Machine-learning estimates, not calculations

* hexagonal GdInO₃(101̄0) deposited on zinc-blende ZnTe(100): estimated r2SCAN+rVV10 work of separation 1.07 J/m²
* fcc Pb(110) deposited on hexagonal Co(101̄1): estimated r2SCAN+rVV10 work of separation 2.29 J/m²
* orthorhombic Mo₂C(101) deposited on orthorhombic InS(101): estimated r2SCAN+rVV10 (remark: this method failed a lab check: work of separation) work of separation 2.45 J/m²
* Ni(111) on Zr-ended SrZrO3(010) (orthorhombic perovskite structure): estimated r2SCAN+rVV10 (remark: this method failed a lab check: a work of adhesion's change between two substrates) work of separation 1.56 J/m²
* Pm-3n Cr3Si(111) on P63/mmc AlTi4N3(0001): estimated r2SCAN+rVV10 work of separation 4.94 J/m²
* hexagonal MnSb(101̄0) deposited on cubic AuZn(100): estimated r2SCAN+rVV10 work of separation 1.65 J/m²
* bcc Mo(110) deposited on tetragonal Ca₄As₂O(101): estimated r2SCAN+rVV10 (remark: this method failed a lab check: work of separation) work of separation 1.94 J/m²
* cubic LaSe(100) deposited on cubic ZnSe(100): estimated r2SCAN+rVV10 (remark: this method failed a lab check: work of separation) work of separation 0.99 J/m²
* orthorhombic Ti₃B₄(001) deposited on FeB-type ZrGe(110): estimated r2SCAN+rVV10 work of separation 2.64 J/m²
* P63/mmc C(0001) on Pm-3m TiRu(111): estimated r2SCAN+rVV10 work of separation 1.45 J/m²
* tetragonal NbPd₃(001) deposited on monoclinic Ta₂O₅(110): estimated r2SCAN+rVV10 (remark: this method failed a lab check: work of separation) work of separation 1.93 J/m²
* P4/mbm V3B2(110) on I4/mmm WSi2(110): estimated r2SCAN+rVV10 work of separation 4.92 J/m²
* bcc K(100) deposited on rhombohedral LaCuO₃(011̄2): estimated r2SCAN+rVV10 work of separation 2.77 J/m²
* tetragonal Pd₄Se(001) deposited on hcp Er(0001): estimated r2SCAN+rVV10 work of separation 4.55 J/m²
* I41/amd Mo2N(001) on P63/mmc C(0001): estimated r2SCAN+rVV10 work of separation 0.75 J/m²
* P4/mmm FeNi(001) on Fddd RuGa2(010): estimated r2SCAN+rVV10 (remark: this method failed a lab check: work of separation) work of separation 3.45 J/m²
* orthorhombic Pd₃Te₂(010) deposited on cubic LaCd(100): estimated r2SCAN+rVV10 work of separation 3.17 J/m²
* monoclinic TaS₃(101̄) deposited on cubic MgPd(110): estimated r2SCAN+rVV10 work of separation 0.91 J/m²
* L12 NbRh₃(110) deposited on cubic ZrMo₂(110): estimated r2SCAN+rVV10 work of separation 5.78 J/m²
* NiAs-type RhTe(101̄0) deposited on hexagonal MoSe₂(0001): estimated r2SCAN+rVV10 (remark: this method failed a lab check: work of separation) work of separation 0.31 J/m²
* rhombohedral NiS(022̄1) deposited on cubic Mo₃Ge(100): estimated r2SCAN+rVV10 work of separation 3.3 J/m²
* marcasite-type CuSe₂(101) deposited on hexagonal NbN(101̄0): estimated r2SCAN+rVV10 work of separation 0.44 J/m²
* hexagonal AuSn(101̄0) deposited on tetragonal Ti₅Se₄(110): estimated r2SCAN+rVV10 work of separation 0.94 J/m²
* P63/mmc Ta3AlC2(0001) on F-43m InP(111)B: estimated r2SCAN+rVV10 (remark: this method failed a lab check: work of separation) work of separation 3.51 J/m²
* tetragonal ThOSe(001) deposited on monoclinic Bi₂In₄S₉(100): estimated r2SCAN+rVV10 work of separation 0.38 J/m²
* Fm-3m VN(100) on P-6m2 WC(11-20): estimated r2SCAN+rVV10 work of separation 3.54 J/m²
* rhombohedral PtTe(0001) deposited on tetragonal W₅Si₃(100): estimated r2SCAN+rVV10 work of separation 1.38 J/m²
* F-43m BeSe(110) on Pnnm RuSb2(110): estimated r2SCAN+rVV10 work of separation 0.5 J/m²
* tetragonal MoO₂(100) deposited on wurtz-stannite Cu₂MgSiS₄(010): estimated r2SCAN+rVV10 (remark: this method failed a lab check: work of separation) work of separation 0.3 J/m²
* tetragonal PbTiO₃(100) deposited on zinc-blende BeTe(110): estimated r2SCAN+rVV10 work of separation 0.63 J/m²
* tetragonal Pb₂ZrTiO₆(100) [perovskite (110)] deposited on hexagonal WSe₂(0001): estimated r2SCAN+rVV10 work of separation 0.36 J/m²
* Pmmn CuTe(001) on Fm-3m Cs2TeCl6(110): estimated r2SCAN+rVV10 (remark: this method failed a lab check: work of separation) work of separation 0.16 J/m²